Surrogate-model predictions

crystal, theory, remark, W_sep [J/m^2]
Fm-3m Cu(100) on P21/m Ta2Se3(10-1), ML-estimated r²SCAN+rVV10, -, 1.23
Cmmm Ta5B6(010) on I4/mmm Ca4P2O(001), ML-estimated r²SCAN+rVV10, this method failed a lab check: work of separation, 1.74
Fd-3m LaRh2(110) on F-43m GaSb(110), ML-estimated r²SCAN+rVV10, this method failed a lab check: work of separation, 2.28
P63/mcm Y5Ge3(10-10) on Pm-3m Ti3AlN(100), ML-estimated r²SCAN+rVV10, -, 2.44
film of CrO2 (101) on Nd2O2Se (0001), ML-estimated r²SCAN+rVV10, this method failed a lab check: work of separation, 1.68
Fm-3m Li2S(111) on R-3 MgPSe3(0001), ML-estimated r²SCAN+rVV10, -, 0.25
film of NiSi (001) on NbIr (110), ML-estimated r²SCAN+rVV10, -, 4.56
Fm-3m Pd(111) on Fm-3m Li2O(111), ML-estimated r²SCAN+rVV10, this method failed a lab check: work of separation, 0.83
film of LaSn3 (111) on V3Si (111), ML-estimated r²SCAN+rVV10, -, 2.93
film of PaAs (100) on LuMg (100), ML-estimated r²SCAN+rVV10, -, 2.2
film of Y2C (0001) on Ti3AlC2 (0001), ML-estimated r²SCAN+rVV10, -, 2.8
film of Hf (10-10) on Ta2Te3 (20-1), ML-estimated r²SCAN+rVV10, -, 1.67
Pm-3m SrTl(110) on P4mm PbTiO3(100), ML-estimated r²SCAN+rVV10, this method failed a lab check: work of separation, 1.59
film of Ca (100) on SrMnO3 (100), ML-estimated r²SCAN+rVV10, this method failed a lab check: work of separation, 3.86
film of ZrAl3 (101) on K2O (111), ML-estimated r²SCAN+rVV10, this method failed a lab check: work of separation, 0.48
I4/m Ti5Te4(110) on R-3m BaGeF6(10-10), ML-estimated r²SCAN+rVV10, this method failed a lab check: work of separation, 0.41
film of Mg (10-11) on Nd2O2Te (103), ML-estimated r²SCAN+rVV10, this method failed a lab check: work of separation, 0.82
film of VTc (100) on ZnIn2Te4 (100), ML-estimated r²SCAN+rVV10, this method failed a lab check: work of separation, 2.47
film of LiOH (001) on ZnSb (100), ML-estimated r²SCAN+rVV10, -, 0.14
film of CuAu (101) on Cu2CdGeTe4 (110), ML-estimated r²SCAN+rVV10, this method failed a lab check: work of separation, 1.12
film of tetragonal YSi2 (001) on ZrMo2 (111), ML-estimated r²SCAN+rVV10, -, 4.29
film of FeSn (20-21) on AlP (110), ML-estimated r²SCAN+rVV10, this method failed a lab check: work of separation, 1.16
R-3m CuAlO2(01-12) on Pnnm FeSe2(010), ML-estimated r²SCAN+rVV10, -, 0.5
C2 Ni5Ge3(100) on Fd-3m C(111), ML-estimated r²SCAN+rVV10, this method failed a lab check: work of separation, 4.65